This document contains no calculations or measurements, only machine-learned estimates of what each named method would give. Some random noise has been added.

The table lists the surrogate r2SCAN+rVV10 work of adhesion (energy per area to part the interface into relaxed surfaces, leaving the impurity where the energy is lower) for a film of Ag(001) on rutile-type SnO2(110) with 9.3 N atoms per square nanometre at the interface (remark: this method failed a lab check: a work of adhesion's change between two substrates) as 0.4 J/m².
Modelling the Cr interstitial at the boundary between Ge(111) and a film of Pt3Si (remark: an idealized interface) with surrogate r2SCAN, one finds that the minimum segregation energy (interface minus semiconductor interior, at the most favourable site) is about -2.5 eV.
Within surrogate HSE06, the neutral-pair binding energy (positive when the pair is more stable than its separate neutral parts) for substitutional P on the Sn site next to the Cr interstitial in SnO2 comes to 2.78 eV.
Based on surrogate HSE06, the binding energy (drop in energy from two distant neutral defects to one neutral pair) for Si occupying one S site immediately neighbouring the Sb-on-S substitution in monolayer WS2 is estimated at 1.1 eV.
For the nearest-neighbour configuration of a single Cu interstitial and Sb on the Si sublattice in SiGe, ordered as zinc blende (the real alloy is random), the pair stabilization energy (energy saved by combining two neutral defects into a neutral complex) at the surrogate HSE06 level of theory is 0.05 eV.
Density functional theory with surrogate HSE06 puts the pair dissociation energy (energy needed to split the neutral pair into isolated neutral defects) for a pair of adjacent defects in monolayer MoTe2 comprising the Na-on-Te substitution and one P atom in place of a host Mo atom at 1.7 eV.
Density functional theory with surrogate r2SCAN puts the relaxed separation energy per unit area for SnO2(110) (rutile structure) coated with Pd(001), with an amount of Cl equivalent to 0.45 ML at the boundary (remark: not checked against measurements) at 0.2 J/m2.
Q: What is the surrogate r2SCAN dopant segregation energy (positive if the dopant prefers the semiconductor interior to every interface site) for the Tm (hcp)/SiGe(110) heterointerface hosting Bi on a host lattice site (remark: an idealized interface)? A: about -1.53 eV.
At the surrogate HSE06 level, the pairing energy (isolated neutral defects minus neutral pair, positive if bound) for substitutional Si on the As site and substitutional O on the As site side by side in In0.5Ga0.5As, with In and Ga in alternate (001) planes (the real alloy is mostly random) is 1.03 eV.
Density functional theory with surrogate HSE06 puts the binding energy (drop in energy from two distant neutral defects to one neutral pair) for a complex of N substituting for O and S at an interstitial site at nearest-neighbour separation in θ-Al2O3 at about 1.9 eV.
For an extra F atom between lattice sites at the interface that Si(110) forms with Cu (remark: an idealized interface), we find the surrogate r2SCAN segregation energy per dopant atom to be -0.8 eV.
Applied to Ge with a single Cl interstitial sitting right next to Cl substituting for Ge, surrogate HSE06 gives the binding energy (separated minus paired, all defects neutral) as 2.3 eV.
System: silicon containing interstitial Pd and an interstitial Hf atom as nearest neighbours; functional: surrogate HSE06; pairing energy (isolated neutral defects minus neutral pair, positive if bound): about 1.13 eV.
